Machine-learning estimates, not calculations

Within ML-estimated r2SCAN+rVV10, trigonal TiSe2(0001) grown on hexagonal LaSeF(0001) (remark: this method failed a lab check: work of separation) is found to have a work of interfacial separation of 0.3 J/m^2.

Within ML-estimated r2SCAN+rVV10, hexagonal C(0001) grown on cubic TmIn3(111) is found to have a work of interfacial separation of 0.5 J/m^2.

hexagonal HfB2(11-20) grown on orthorhombic YGe3(010) was studied in ML-estimated r2SCAN+rVV10, where its work of interfacial separation equals 3.2 J/m^2.

P6/mmm BaAg5(11-21) on P21/m TaSe3(001) was studied in ML-estimated r2SCAN+rVV10, where its work of interfacial separation equals 1.1 J/m^2.

Within ML-estimated r2SCAN+rVV10, hexagonal ThNi2(10-10) grown on orthorhombic CaSnO3(001) (remark: this method failed a lab check: work of separation) is found to have a work of interfacial separation of 3.3 J/m^2.

cubic ZnS(110) grown on rhombohedral BiFeO3(11-20) was studied in ML-estimated r2SCAN+rVV10, where its work of interfacial separation equals 1.2 J/m^2.

Within ML-estimated r2SCAN+rVV10, Fm-3m Al(110) on P63/mmc CaIn2P2(10-10) (remark: this method failed a lab check: work of separation) is found to have a work of interfacial separation of 0.7 J/m^2.

Within ML-estimated r2SCAN+rVV10, hexagonal NbN(10-10) grown on cubic Ca2Ta2O7(100) (remark: this method failed a lab check: work of separation) is found to have a work of interfacial separation of 0.8 J/m^2.

Within ML-estimated r2SCAN+rVV10, monoclinic Ba2TiO4(001) grown on monoclinic BiVO4(110) is found to have a work of interfacial separation of 0.9 J/m^2.

V(110) on Si-ended Ti3SiC2(0001) (312 MAX structure) was studied in ML-estimated r2SCAN+rVV10 (remark: this method has passed no lab check, and failed one on pairs that react), where its work of separation (WoS) equals 5 J/m^2.

Within ML-estimated r2SCAN+rVV10, cubic Mo(111) grown on hexagonal BN(0001) (remark: this method failed a lab check: work of separation) is found to have a work of interfacial separation of 0.5 J/m^2.

Within ML-estimated r2SCAN+rVV10, orthorhombic NiGe(001) grown on tetragonal FePd(001) is found to have a work of interfacial separation of 3.4 J/m^2.

orthorhombic TaNi3(001) grown on hexagonal Zr2InN(0001) was studied in ML-estimated r2SCAN+rVV10, where its work of interfacial separation equals 4.7 J/m^2.

Within ML-estimated r2SCAN+rVV10, orthorhombic Ni2Ge(100) grown on cubic K(100) is found to have a work of interfacial separation of 1.3 J/m^2.

Within ML-estimated r2SCAN+rVV10, hexagonal Hf5Si3(0001) grown on tetragonal VNi3(101) is found to have a work of interfacial separation of 4.8 J/m^2.